1. La$_{2}$PdSn$_{5}$ (space group Cmcm, orthorhombic): ML-DFT-r2SCAN states at Fermi level 0.40 per eV per atom
2. NiSiO$_{3}$ (nickel metasilicate) (space group R$\bar{3}$c, rhombohedral), T = 300 K: ML-r2SCAN+U lattice thermal conductivity 18 W/(m K)
3. RbSbClF$_{3}$ (space group I$\bar{4}$2m, tetragonal): ML-DFT-HSE06 birefringence 0.17
4. Hf$_{2}$Ta$_{4}$Al$_{3}$C$_{3}$ (space group P$\bar{6}$2m, hexagonal): ML-DFT-r2SCAN interband ε2 (1.25 eV) 27
5. K$_{2}$CoSe$_{2}$ (space group Cmc2$_{1}$, orthorhombic): ML-DFT-r2SCAN largest longitudinal g 100 mV m/N
6. La$_{2}$Cu (space group Pnma, orthorhombic): ML-DFT-r2SCAN reflectance (550 nm) 65 %
7. Mg2KRhH6 (space group P-3m1): ML-DFT-r2SCAN Debye temperature of the mean phonon frequency 1364 K
8. Y6FeCuAs2P2 (space group P4mm): ML-r2SCAN+rVV10 cohesive energy 5.3 eV/atom